# Properties predicted by machine learning for known or invented materials (not calculations)

ML-r²SCAN with HSE06's shift run on amorphous Al54Si46 oxynitride with 44% N (remark: a learned potential made the glass; this method failed a lab check) finished: estimated E_Tauc = 5.03 eV
ML-DFT-HSE06 run on tetragonal SrCoF4 (I41/a) finished: high-frequency dielectric constant = 2.20
ML-r²SCAN+rVV10 with HSE06 band edges run on trirutile MgSb2O6(101)/rhombohedral AlF3(01-12) stack, coincidence cell 2 finished: valence band discontinuity ΔEv (positive if higher in MgSb2O6) = 2.83 eV
ML-DFT-r2SCAN run on Mn2CoSn3 (Cmmm) finished: estimated Eg = 0.00 eV